Surrogate-model predictions for real and hypothetical materials.

We ran ML-r2SCAN+rVV10 on CuZn(110) on MoSi2(110) (molybdenum disilicide structure) (remark: this method failed a lab check) and found that its interface separation energy is 2.97 J m⁻².

When the (001) surface of Y4GaBiN14 in P-1 (from the bulk band edges) is calculated with ML-DFT-HSE06, the ionisation energy is 5.17 eV.

We ran ML-r2SCAN+rVV10 on the (10-10) face of rhombohedral Zn3In4 in #148 and found that its work function is 4.14 eV.

We ran ML-DFT-r2SCAN on monoclinic Pr4B6O15 in #15 and found that its formation energy from the elements is -3.17 eV atom⁻¹.

We ran ML-DFT-r2SCAN on the (100) face of orthorhombic potassium tantalate in #57 (from the bulk band edges) and found that its ionisation energy is 5.16 eV.

We ran ML-r2SCAN+rVV10 with HSE06 band edges on the Y (10-10)–1L GaSe interface (remark: this method failed a lab check) and found that its Schottky barrier Φn is 1.73 eV.

We ran ML-DFT-r2SCAN on the (211) face of tetragonal V4Zn in #87 and found that its work function is 3.94 eV.

We ran ML-r2SCAN+rVV10 on orthorhombic Pr2US5 in #62 and found that its modulus of elasticity in shear is 41.5 GPa.